ML estimates for real and hypothetical materials (not calculations).

Formula; Method; Remark; Effective work function [eV]
crystalline CuRh on amorphous HfO2; ML-DFT-r2SCAN; "a learned potential made the glass; this method failed a lab check"; 4.80
crystalline OsRu/amorphous HfO2 gate stack; ML-DFT-r2SCAN; "a learned potential made the glass; this method failed a lab check"; 4.62
crystalline IrCu on amorphous Al2O3; ML-DFT-r2SCAN; "a learned potential made the glass; this method failed a lab check"; 5.09
crystalline W3Pt/amorphous Al2O3 gate stack, interfacial oxygen 2 nm⁻²; ML-DFT-r2SCAN; "a learned potential made the glass; this method failed a lab check"; 4.55
PbAl on amorphous HfSiO4; ML-DFT-r2SCAN; "a learned potential made the glass; this method failed a lab check"; 4.11
crystalline Ti3Si/amorphous ZrO2 gate stack, interfacial oxygen 2 nm⁻²; ML-DFT-r2SCAN; "a learned potential made the glass; this method failed a lab check"; 3.63
Pt3V/amorphous HfO2 gate stack, interfacial oxygen 4.5 nm⁻²; ML-DFT-r2SCAN; "a learned potential made the glass; this method failed a lab check"; 5.37
Hf3W/amorphous ZrO2 gate stack; ML-DFT-r2SCAN; "a learned potential made the glass; this method failed a lab check"; 3.69
crystalline TaAlN2 on amorphous Al2O3; ML-DFT-r2SCAN; "a learned potential made the glass; this method failed a lab check"; 4.03
crystalline Hf3Ti/amorphous Al2O3 gate stack, interfacial oxygen 4.5 nm⁻²; ML-DFT-r2SCAN; "a learned potential made the glass; this method failed a lab check"; 3.55
Mn3Tl/amorphous SiO2 gate stack; ML-DFT-r2SCAN; "a learned potential made the glass; this method failed a lab check"; 4.16
MoY on amorphous ZrO2 with 4.5 O/nm² between them; ML-DFT-r2SCAN; "a learned potential made the glass; this method failed a lab check"; 3.50
BaLa on amorphous Al2O3; ML-DFT-r2SCAN; "a learned potential made the glass; this method failed a lab check"; 3.28
ReTi/amorphous HfO2 gate stack; ML-DFT-r2SCAN; "a learned potential made the glass; this method failed a lab check"; 3.70
Cr3Ti on amorphous SiO2; ML-DFT-r2SCAN; "a learned potential made the glass; this method failed a lab check"; 3.86
Ir3Fe/amorphous Al2O3 gate stack; ML-DFT-r2SCAN; "a learned potential made the glass; this method failed a lab check"; 4.91
crystalline HfW/amorphous SiO2 gate stack; ML-DFT-r2SCAN; "a learned potential made the glass; this method failed a lab check"; 3.85
Y3Mo on amorphous Al2O3; ML-DFT-r2SCAN; "a learned potential made the glass; this method failed a lab check"; 3.38
Ti3Sn/amorphous Al2O3 gate stack; ML-DFT-r2SCAN; "a learned potential made the glass; this method failed a lab check"; 3.86
HfSi3/amorphous Al2O3 gate stack; ML-DFT-r2SCAN; "a learned potential made the glass; this method failed a lab check"; 4.10
HfNb/amorphous Al2O3 gate stack; ML-DFT-r2SCAN; "a learned potential made the glass; this method failed a lab check"; 3.71
TaPd/amorphous Al2O3 gate stack; ML-DFT-r2SCAN; "a learned potential made the glass; this method failed a lab check"; 4.31
Zr3Pt/amorphous SiO2 gate stack; ML-DFT-r2SCAN; "a learned potential made the glass; this method failed a lab check"; 3.63
Pd3Sn/amorphous ZrO2 gate stack; ML-DFT-r2SCAN; "a learned potential made the glass; this method failed a lab check"; 4.54